Surrogate-model predictions

Q: What does ML-estimated DFT (r2SCAN) give for vanadium migration by the vacancy mechanism in SiC in P63mc (4H, on C's site, paired with a vacancy of C, charge 0)?
A: The migration barrier is 4.71 eV.

Q: What does estimated DFT (r2SCAN) give for migration of the Bi interstitial in lanthanum(III) oxide (La2O3) in P-3m1, No. 164 (hexagonal, +3 charge state)?
A: The migration barrier is 1.43 eV.

Task: estimate the ML-estimated hybrid DFT (HSE06) result for P migration by the interstitial mechanism in ZnSe in F-43m (zinc-blende, charge -1).
Answer: migration barrier 0.88 eV